Estimates for ideal, clean interfaces

## rhombohedral BiAlO3(11-20) covered by orthorhombic GdScO3(100)
ML-estimated r²SCAN+rVV10 results
ideal work of separation (W_sep): 3.1 J/m2

## rhombohedral NiCl2(0001) covered by orthorhombic RuP2(010)
ML-estimated r²SCAN+rVV10 results
ideal work of separation (W_sep): 0.3 J/m2

## tetragonal CaHCl(001) covered by cubic LaRh2(111)
ML-estimated r²SCAN+rVV10 results
remark: this method failed a lab check: work of separation
ideal work of separation (W_sep): 0.5 J/m2

## rhombohedral B(10-11) covered by chalcopyrite CaGeN2(110)
ML-estimated r²SCAN+rVV10 results
ideal work of separation (W_sep): 2.9 J/m2